Machine-learning estimates, not calculations

Crystal; Space group; Case; Method; Remark; Result
alpha-Al2O3; -; C_O-K_i pair; surrogate HSE06; shallow levels aren't counted; ε(0/-1) referenced to the valence band edge 4.68 eV
4H-CSi; #186; vanadium in an interstitial position complexed with a C self-interstitial; ML-estimated HSE06; shallow levels aren't counted; (+/0) donor level above the valence band 2.11 eV
monoclinic HfO2; -; nearest-neighbour configuration of K occupying one Hf site and La occupying one Hf site; ML-HSE06; shallow levels aren't counted; location of ε(-1/-2) above the valence band edge 1.18 eV
cubic BN; -; Be_i-Li_i pair; ML-estimated HSE06; shallow levels aren't counted; ε(+3/+1) above the valence band maximum 2.92 eV
Hf0.5Zr0.5O2 in hafnia's polar orthorhombic form, with Hf and Zr in alternate (001) planes; -; Ag on Hf's site next to Na on Zr's site; ML-estimated HSE06; shallow levels aren't counted; transition level for 0/-1 relative to the VBM 0.89 eV
beta-Ga2O3; -; Mn atom at an interstitial site beside a vacant O site; estimated HSE06; shallow levels aren't counted; ε(+3/+2) referenced to the valence band edge 2.05 eV